Sr7Br2F12 in P-6 by ML-r2SCAN shifted to the HSE06 gap+SOC → Abbe number 69
Y4AgZn3 in P4/mmm by ML-r²SCAN → interband ε2 (3 eV) 11.5
ZnCuF4 in Cmc21, at 300 K by ML-r²SCAN → median lifetime (heat carriers) 4.4 ps
CaCu5AuP2 in P4/mmm by ML-r²SCAN → reflectance (550 nm) 46.5 %
Nb3TiSe6 in P6322 by ML-r²SCAN → states at the Fermi level 0.116 per eV per atom
Ba2Se3 in I41md by ML-r2SCAN+rVV10 → Debye temperature 171 K
HNpV2O8 in C2 by ML-r2SCAN shifted to the HSE06 gap → birefringence at 589 nm 0.137
Sb16Si7VO48 in C2/m by ML-r2SCAN+U → largest atomic moment 1.36 μB
Ba3V3Zn3Fe5Ni6 in Cmcm by ML-r²SCAN → magnetisation 0.062 T
Mg4Zn9Cu2 in P4/nmm by ML-r²SCAN → resistivity times mean free path 12.5 ×10⁻¹⁶ Ω m²
LuTaO4 in I41/a by ML-r²SCAN → volume 11.8 Å³/atom
FeCu4Au3 in P4/mmm by ML-r²SCAN → volume 13.9 Å³/atom
Ca6La4Zn5Cu8Sn15Pt12 in C2/m by ML-r²SCAN → interband ε2 (0.75 eV) 40.3
CsLi9V4Se6S8 in Pmm2 by ML-r²SCAN → zero point energy 43.7 meV/atom
Zr6Rh5Au in Immm by ML-r²SCAN → vibrational free energy (600 K) -204 meV/atom
C7H7GaNO6 in C2/c by ML-r2SCAN+rVV10 shifted to the HSE06 gap → refractive index at long wavelengths 1.68
Co20Al3B6 in Fm-3m by ML-r²SCAN → Debye temperature of the mean phonon frequency 555 K
Ca3ErFe2Co2N4 in C2 by ML-GGA-PBEsol (remark: 4f moments left out) → largest atomic moment 1.43 μB
MgAg3Sn3 in R3m by ML-r²SCAN → cohesive energy 2.85 eV/atom
Pd6GeSb2 in P-62m by ML-r²SCAN → mean interband ε2 from 800 to 2500 nm 30.9
BaPd5Sn3 in Cmcm by ML-r²SCAN → lowest plasma frequency 2.75 eV
TmCo6Si6 in P6/mmm by ML-r²SCAN → reflectance (dip in reflectance) 38.1 %
BiMoO4 in P21/c by ML-r²SCAN → transverse sound speed 2.45 km/s
La3SnTe2 in C2/m by ML-r2SCAN+rVV10 → elastic constant (C13) 43 GPa
AuMnPO3 in Cm by ML-r²SCAN → elastic constant (C11) 95 GPa
Pb3Zn3(SO6)(PO4)2 in P21/m by ML-r²SCAN → predicted gap slope with log volume -0.51 eV
Sc2TiGaC in Cmmm by ML-r²SCAN → interband ε2 (1 eV) 9.5
NaLiTe2 in P21/c by ML-r2SCAN+rVV10 shifted to the HSE06 gap → onset of direct absorption at 10 per μm 1.87 eV
Sc3In3S7 in P63/mmc by ML-r2SCAN shifted to the HSE06 gap → efficiency of an ideal solar cell 0.5 μm thick by direct absorption 14.7 %
Ti4CdP3 in P63/mmc by ML-r²SCAN → density 4.99 g/cm³
AlF3 in Cmcm, S on F's site by ML-DD-RSH-CAM (remark: further charges may be stable) → transition level below conduction band (0/-1) 4.45 eV
Fr2LiCoF6 in C2/m by ML-r2SCAN+U → hole density of states mass 18.8 m_e